Estimated by a model fitted to DFT

Crystal & Space group & Case & Functional & Remark & Result \\
\hline
monoclinic hafnium oxide & P2$_1$/c, monoclinic & Cu$_{i}$-Ta$_{Hf}$ pair & ML-estimated HSE06 & shallow levels aren't counted & (+2/+3) level's depth below the conduction band minimum 3.6 eV \\
4H-silicon carbide & - & niobium diffusing interstitially, doubly positive & ML-estimated r2SCAN & - & migration barrier 2.65 eV \\
sapphire (alumina) & - & Na$_{i}$-La$_{Al}$ pair & estimated HSE06 & - & association energy (energy cost of separating the pair) for La$_{Al}^{+2}$ + Na$_{i}^{+1}$ -> (La$_{Al}$–Na$_{i}$)$^{+3}$ -0.29 eV \\